# Machine-learning estimates for known or invented materials (not simulated directly)

formula & symmetry & method & remark & predicted Eg [eV] \\
\hline
Dy₃Ag₃Bi₄ & I-43d & ML-DD-r²SCANH & 4f levels left out & 0.62 \\
CuMg₃₁O₃₂ & C2/c & ML-G0W0 with spin-orbit coupling & - & 3.99 \\
CoCr₂Se₃S & Cm & ML-HSE & - & 1.36 \\
Ca₃As₂Ge₂ & C2/m & ML-HSE & - & 0.00 \\
CdUO4 & R-3m & ML-HSE & - & 3.49 \\
C₁₉H₁₆O & Cc & ML-HSE & - & 3.60 \\
PbCdTe₂O₇ & Pbcm & ML-HSE & - & 3.74 \\
Pd₂Al₂O₇ & C2/m & ML-HSE & - & 2.84 \\
MgSnN2 & P41212 & ML-HSE & - & 2.39 \\
C₄H₈ClCuOS & P2₁/c & ML-HSE & - & 4.54 \\
Ba₂Eu₂Cu₂Ti₂S₁₁ & P4/mmm & ML-HSE & - & 0.00 \\
SrP₂ & Cc & ML-GW (G₀W₀@r²SCAN) & - & 1.58 \\